Task: estimate the ML-r2SCAN+rVV10 with HSE06 band edges result for Ca(111) on BaO-ended BaZrO3(001) (cubic perovskite structure).
Answer: Schottky barrier to the conduction band 0.32 eV

Task: estimate the ML-r2SCAN+rVV10 with HSE06 band edges result for the PtAl(110)/Ba3P2O8(01-15) interface, lattice match 2 (remark: this method failed a lab check).
Answer: Schottky barrier to the conduction band 2.69 eV

Q: What does ML-r2SCAN+U give for Cl2CrCs2F4 (I4/mmm, #139)?
A: The G is 6.2 GPa.

Q: What does ML-DFT (r2SCAN) give for Fe3Mo2Pt12Rh4 (Pmm2, #25)?
A: The plasma energy ħω_p is 3.30 eV.

Task: estimate the ML-r2SCAN+rVV10 result for a film of RuAl(110) on MgF2(110) (remark: this method failed a lab check).
Answer: W_sep 0.58 J/m²

Task: estimate the ML-r2SCAN+rVV10 with HSE06 band edges result for Fm-3m Fe3Si(111) on F-43m ZnS(110) (remark: this method failed a lab check).
Answer: Schottky barrier to the conduction band 1.36 eV

Q: What does ML-hybrid DFT (HSE06) give for Ag2Mg3Nb2O12 (P21/c, #14)?
A: The static εr is 17.2.

Task: estimate the ML-DFT (r2SCAN) result for dilute-limit Au incorporation in bcc Nb.
Answer: enthalpy of solution from the pure element -0.66 eV